# Learned estimates of DFT results for materials that may not exist

- silver containing dissolved zinc at 500 kelvin: ML-r2SCAN free energy of segregation to grain boundaries -0.14 eV
- (131)-oriented Al₉Mn₄ surface (space group No. 42): ML-r2SCAN work function 4.32 eV
- GaSb–a-P₀.₈Mg₀.₂O₂.₂ interface: ML-r2SCAN with hybrid band edges (remark: a learned potential made the glass; this method failed a lab check) electron barrier 4.04 eV
- Pt(001) on YF3(001) (β-YF3 structure): ML-r2SCAN+rVV10 with HSE06 band edges electron barrier 5.38 eV
- (011)-oriented Au₄Pb₆Pd₄Bi₅Ni₆ surface (space group No. 51): ML-r2SCAN surface energy 0.72 J/m²
- Cu₂Sr₃O₂As₄ (space group No. 164): ML-GW (G₀W₀@HSE06) predicted band gap 0.39 eV
- Ga(010) on BaF₂(110): ML-r2SCAN+rVV10 with HSE06 band edges electron barrier 3.64 eV
- Lu₃KF₁₀ (space group No. 186): ML-r2SCAN energy of formation -3.92 eV per atom
- TiLiK₂As₂ (space group No. 72), vacancy on the titanium sublattice (V_Ti), in the growth that favours it most: ML-r2SCAN with HSE06 band edges (remark: further charges may be stable) formation energy with Fermi level in mid gap 1.29 eV
- bilayer FeSe₃: ML-r2SCAN+rVV10 (remark: this method failed a lab check) work of separation 0.391 J/m²
- bilayer TaSe₂Br₂: ML-r2SCAN+rVV10 (remark: this method failed a lab check) work of separation 0.231 J/m²
- (100)-oriented hafnium mononitride surface (space group No. 225): ML-RPBE adsorption energy of C by RPBE 2.83 eV
- CrScBi₂O₆ (space group No. 146): ML-r2SCAN+U, with HSE06's ε∞ static permittivity 40.9
- CdBi₂O₄ (space group No. 14), vacancy on the oxygen sublattice (V_O): ML-HSE06 (remark: further charges may be stable) transition level above valence band (+1/0) 2.23 eV
- amorphous Zr72Li28 oxide: ML-r2SCAN+rVV10 (remark: a learned potential made the glass) formation energy -3.44 eV/atom
- Ta₄Ce₃BaO₁₇ (space group No. 63): ML-r2SCANh (remark: without LO-TO splitting) top optical phonon 862 cm⁻¹
- Zr₁₂Na₂O₂₅ (space group No. 1): ML-HSE06 electronic permittivity 4.03
- AlP₀.₅₆₂₅As₀.₄₃₇₅/In₀.₀₆₂₅Al₀.₅₆₂₅Ga₀.₃₇₅As₀.₈₇₅P₀.₁₂₅ interface on GaAs(110): ML-HSE06 with spin–orbit coupling (remark: this method failed a lab check) electron barrier from the first layer into the second 0.35 eV
- monolayer BiOBr on TaN(110): ML-r2SCAN+rVV10 with HSE06 band edges (remark: this method failed a lab check) electron barrier -0.52 eV
- palladium (space group No. 194), dilute Ag impurity: ML-r2SCAN heat of solution from its element 0.01 eV
- amorphous La69Si27Mg4 oxide: an ML model of a learned potential density 5.33 g/cm³
- (001)-oriented SnBiSe₂Cl surface (space group No. 62): ML-r2SCAN+rVV10 ionization potential 5.76 eV
- Fm3̄m Ag(110)/Pnma AlO₂H(100) interface: ML-r2SCAN+rVV10 with HSE06 band edges (remark: this method failed a lab check) electron barrier 3.23 eV
- (010)-oriented SrB₄S₇ surface (space group No. 31): ML-r2SCAN ionization potential 5.19 eV